A fitted model's guesses (not calculations):

Crystal & Symmetry & System & Functional & Remark & Result \\
\hline
MgTiO3 & R-3 & (01-12) surface & ML-RPBE & - & adsorption energy of H by RPBE 0.5 eV \\
monoclinic SrCaFeCoSi$_{2}$ & Cm & - & ML-DFT-PBEsol & - & predicted band gap 0.0 eV \\
body-centered cubic Ge & Im$\bar{3}$m & isolated Ni solute atom & ML-DFT-r2SCAN & - & heat of solution from its element 0.1 eV \\
amorphous SiO$_{2}$/HfO$_{2}$ with a mixed-oxide dipole layer (50% La, 50% Ra) & - & - & ML-DFT-r2SCAN & a learned potential made the glass; this method failed a lab check; the HfO2 is largely crystalline & threshold shift -0.92 V \\
Li3V4O12 & P1 & - & ML-DFT-r2SCAN & - & predicted band gap 1.1 eV \\
triclinic Re$_{3}$MnZn$_{2}$Al$_{2}$Si$_{4}$ & P$\bar{1}$ & - & ML-DFT-r2SCAN & - & formation energy -0.3 eV per atom \\
BeTe(110) contacted by YSn$_{3}$ & - & - & ML-DFT-r2SCAN & - & interface energy -0.1 J/m² \\
monoclinic C$_{16}$H$_{6}$O$_{8}$Sr$_{2}$ & C2/m & vacancy on the oxygen sublattice & ML-DFT-HSE06 & further charges may be stable & transition level above valence band (0/-1) 3.9 eV \\
orthorhombic ErHf$_{3}$TiCrSn & Amm2 & - & ML-DFT-r2SCAN & - & resistivity at 300 K 136 μΩ cm \\
tetragonal Ti$_{16}$In$_{8}$CuPd$_{7}$ & P4$_{2}$/mmc & - & ML-r²SCAN, from the Fermi surface & - & mean plasma frequency 2.0 eV \\
Pt & - & isolated Si solute atom & ML-DFT-r2SCAN & - & heat of solution from its element -1.4 eV \\
tetragonal MgMoW$_{3}$O$_{13}$ & I4/mcm & (001)-oriented surface & ML-r²SCAN+rVV10 & - & ionization potential 8.5 eV \\
monoclinic SrSe$_{2}$F$_{10}$ & C2/c & - & ML-r²SCAN+rVV10 & - & formation energy -2.4 eV per atom \\
SnTe3 & I4mm & - & ML-DFT-r2SCAN & - & plasma frequency 6.3 eV \\
trigonal Ba$_{4}$TaMoRh$_{2}$ & P3m1 & - & ML-DFT-r2SCAN & - & plasma frequency 2.3 eV \\
orthorhombic Sr$_{2}$BN$_{2}$F & Pnma & strontium-site lanthanum, growth conditions giving the lowest defect formation energy & ML-r²SCAN with HSE06 band edges & further charges may be stable & formation energy with Fermi level in mid gap -0.4 eV \\
monoclinic Tl$_{10}$V$_{3}$Cu$_{5}$Si$_{2}$Se$_{20}$ & C2/c & - & ML-r²SCAN and r²SCAN+rVV10 & - & electronic permittivity 9 \\
Y2AlCuSb2P3 & P21/m & - & ML-r²SCAN+rVV10 & - & formation energy -0.9 eV per atom \\
TaN(10$\bar{1}$1) (P$\bar{6}$2m)/cubic SnF$_{3}$(100) & - & - & ML-r²SCAN+rVV10 & this method failed a lab check & work of separation 1.6 J/m² \\
cubic Os$_{2}$VAu & Fm$\bar{3}$m & (331)-oriented surface & ML-DFT-r2SCAN & - & work function 4.8 eV \\
rhombohedral Cr$_{2}$SiO$_{4}$ & R$\bar{3}$ & - & ML-DFT-HSE06 & - & electronic permittivity 3.8 \\
bilayer SnPS3 & - & - & ML-r²SCAN+rVV10 & this method failed a lab check & work of separation 0.24 J/m² \\
hexagonal Ni$_{6}$CuSb & P$\bar{6}$m2 & - & ML-DFT-r2SCAN & - & formation energy 0.0 eV per atom \\
melt-quenched amorphous silicon aluminum zirconium oxide (Si$_{0.6}$Al$_{0.36}$Zr$_{0.04}$O$_{1.82}$) & - & - & ML-r²SCAN+rVV10 & a learned potential made the glass & density 2.6 g/cm³ \\